Machine-learning estimates, not calculations

At the ML-HSE06 level, a nearest-neighbor Mg_Si–P_Hf pair in hafnon (hafnium(IV) silicate) shows a binding energy Eb (Mg_Si^0 + P_Hf^+ -> (Mg_Si-P_Hf)^+, positive = bound) of 1.41 eV.

According to estimated HSE06, a nearest-neighbor F_O–Cl_i pair in corundum (aluminum(III) oxide) has a binding energy Eb (neutral defects, positive = bound) of 4.75 eV.

At the ML-predicted HSE06 level, Hf on Ga's site next to Na on Ga's site in wurtzite GaN (space group P63mc) shows a binding energy Eb (neutral defects, positive = bound) of 3.32 eV.

At the surrogate HSE06 level, a nearest-neighbor Mo_Zn–V_Zn pair in wurtzite zinc monoxide shows a binding energy Eb (Mo_Zn^3+ + V_Zn^- -> (Mo_Zn-V_Zn)^2+, positive = bound) of 2.13 eV.

At the estimated HSE06 level, a nearest-neighbor Ga_In–Te_O pair in bixbyite diindium trioxide shows a binding energy Eb (Ga_In^0 + Te_O^0 -> (Ga_In-Te_O)^0, positive = bound) of 0.71 eV.

According to ML-HSE06, a nearest-neighbor Na_Si–C_i pair in alpha-quartz silicon(IV) oxide (space group No. 154) has a binding energy Eb (Na_Si^0 + C_i^+ -> (Na_Si-C_i)^+, positive = bound) of 5.54 eV.

According to surrogate HSE06, Si on Ga's site next to interstitial Cl in zinc-blende GaP (space group F-43m) has a binding energy Eb (Si_Ga^+ + Cl_i^- -> (Si_Ga-Cl_i)^0, positive = bound) of 0.67 eV.

According to surrogate HSE06, S on C's site next to interstitial Be in 4H-SiC (space group P63mc) has a binding energy Eb (S_C^0 + Be_i^0 -> (S_C-Be_i)^0, positive = bound) of 0.77 eV.

At the ML-predicted HSE06 level, a nearest-neighbor Zn_Ge–O_i pair in diamond-cubic germanium shows a binding energy Eb (EF at the VBM, positive = bound) of 0.21 eV.

At the ML-predicted HSE06 level, a nearest-neighbor Mn_i–O_i pair in diamond cubic elemental silicon (space group No. 227) shows a binding energy Eb (Mn_i^+ + O_i^0 -> (Mn_i-O_i)^+, positive = bound) of 0.83 eV.

At the surrogate HSE06 level, Te on O's site next to interstitial Cu in monoclinic HfO2 (space group P21/c) shows a binding energy Eb (neutral defects, positive = bound) of 0.78 eV.

According to surrogate HSE06, a vacancy of Mo next to interstitial Co in 2H-MoS2 (space group P63/mmc) has a binding energy Eb (V_Mo^2- + Co_i^0 -> (V_Mo-Co_i)^2-, positive = bound) of 1.99 eV.